formula	symmetry	system	method	remark	result
As2Te2S	C2/m	S on Te's site, in the growth that favours it most	ML-r²SCAN+rVV10 with HSE06 band edges	further charges may be stable	ΔE_f(q = +2) with the Fermi energy at the VBM 0.70 eV
Zn₅O₄F	P1̄	-	ML-DFT-r2SCAN	-	theoretical density 5.80 g/cm3